Machine-learning estimates, not calculations

Calculations on a single Ti atom replacing Ga paired with O occupying one Ga site at nearest-neighbour distance in β-Ga2O3 with ML-HSE06 yield an energy lowering upon pairing, O_Ga(-1) + Ti_Ga(+1) → O_Ga–Ti_Ga(0) of 1.08 eV.
With ML-estimated HSE06, we obtain for Na on the Si sublattice with a single Ga atom replacing Si as its nearest neighbour in low quartz (SiO2) (remark: shallow levels aren't counted) a thermodynamic -3/-4 level above the valence band of 5.15 eV.
With ML-r2SCAN, we obtain for the +2 state of interstitial Ba atoms in rutile GeO2 a long-range migration barrier of 1.2 eV.
Calculations on the C interstitial next to Ga substituting for Zr in zircon (ZrSiO4) with estimated HSE06 (remark: shallow levels aren't counted) yield a E(-1/-2) − E_VBM of 5.09 eV.
Calculations on As on C's site next to interstitial Ni in diamond with estimated HSE06 (remark: shallow levels aren't counted) yield a (+2/+1) level measured from the valence band maximum of 0.82 eV.
With ML-predicted HSE06, we obtain for the first-neighbour pair formed by one O atom in an interstitial position and the V_Al defect in alpha-Al2O3 (R-3c) (remark: shallow levels aren't counted) a transition level above valence band (+3/+2) of 0.22 eV.
With surrogate r2SCAN, we obtain for Mg(i) with charge +2 in tetragonal ZrO2 an activation energy for migration of 2.11 eV.
With surrogate HSE06, we obtain for boron migration by the interstitial mechanism in Y2O3 (Ia-3) (bixbyite, charge +3) an activation energy for migration of 2.11 eV.
Calculations on Pt(i) in charge state 0 in rutile TiO2 with ML-r2SCAN yield a migration enthalpy of 1.19 eV.
With ML-predicted r2SCAN, we obtain for Sn on interstitial sites, q = +4 in orthorhombic Si2N2O an energy barrier for diffusion (excluding formation) of 1.53 eV.
Calculations on the Te_C-F_i pair in 3C-SiC with ML-predicted HSE06 yield a binding energy, neutral complex from neutral partners of 3.5 eV.
Calculations on interstitial Se in charge state -2 in La2O3 (P-3m1) (hexagonal) with ML-HSE06 yield a migration enthalpy of 0.92 eV.